Compound, Space group, Case, Functional, Defect formation energy [eV]
hexagonal Ir5Sr, P6/mmm, "neutral Sr vacancy, Sr-rich regime", ML-DFT-r2SCAN, 4.29